Estimated by a model fitted to DFT

At the ML-r2SCAN+rVV10 level, tetragonal Ta2B(001) on top of orthorhombic Cu2GeTe3(010) shows an ideal work of separation of 2.6 J/m2.